Machine-learning estimates, not calculations

{"compound": "orthorhombic Cu3Al(100)/triclinic CaGe2O5(010)", "method": "estimated r2SCAN+rVV10", "remark": "this method failed a lab check: work of separation", "work of separation [J/m²]": 1}
{"compound": "Fddd TiSi2(001) on Fm-3m TbN(100)", "method": "estimated r2SCAN+rVV10", "remark": "this method failed a lab check: work of separation", "work of separation [J/m²]": 2}
{"compound": "I4/mmm In(110) on Fddd TiSi2(001)", "method": "estimated r2SCAN+rVV10", "work of separation [J/m²]": 1.6}
{"compound": "W(111) [Im-3m]/rhombohedral As(0001)", "method": "estimated r2SCAN+rVV10", "work of separation [J/m²]": 2.8}
{"compound": "P63/mmc Tm(10-11) on P-3m1 Hf2N2S(0001)", "method": "estimated r2SCAN+rVV10", "remark": "this method failed a lab check: work of separation", "work of separation [J/m²]": 3.1}
{"compound": "trigonal PtTe2(0001)/hexagonal CaAgAs(0001)", "method": "estimated r2SCAN+rVV10", "remark": "this method failed a lab check: work of separation", "work of separation [J/m²]": 0.7}
{"compound": "Fm-3m Cs2SnCl6(100) on Fm-3m PbSe(111)", "method": "estimated r2SCAN+rVV10", "work of separation [J/m²]": 0.3}
{"compound": "monoclinic ZrTe3(001)/cubic ErAs(100)", "method": "estimated r2SCAN+rVV10", "work of separation [J/m²]": 0.6}
{"compound": "cubic YB12(111)/rhombohedral Al2O3(01-12)", "method": "estimated r2SCAN+rVV10", "remark": "this method failed a lab check: work of separation", "work of separation [J/m²]": 1.5}
{"compound": "Os(0001) on V-ended V3Si(001) (A15 structure)", "method": "estimated r2SCAN+rVV10", "remark": "this method has passed no lab check, and failed one on pairs that react", "work of separation [J/m²]": 5.1}
{"compound": "P63/mcm Zr5Al3C(10-10) on R-3c Al2O3(01-12)", "method": "estimated r2SCAN+rVV10", "remark": "this method failed a lab check: work of separation", "work of separation [J/m²]": 1.5}
{"compound": "cubic RuAl(100)/tetragonal Cu2CdSiTe4(110)", "method": "estimated r2SCAN+rVV10", "remark": "this method failed a lab check: work of separation", "work of separation [J/m²]": 3.4}
{"compound": "monoclinic Ni3Sn4(100)/cubic BaSnO3(100)", "method": "estimated r2SCAN+rVV10", "remark": "this method failed a lab check: work of separation", "work of separation [J/m²]": 1.7}
{"compound": "tetragonal PdHg(111)/cubic ScPt3(100)", "method": "estimated r2SCAN+rVV10", "work of separation [J/m²]": 3.1}
{"compound": "tetragonal SrO2(001)/tetragonal NiSi3P4(100)", "method": "estimated r2SCAN+rVV10", "work of separation [J/m²]": 1.6}
{"compound": "I4/mmm In(101) on P41212 SiO2(101)", "method": "estimated r2SCAN+rVV10", "remark": "this method failed a lab check: work of separation", "work of separation [J/m²]": 1.7}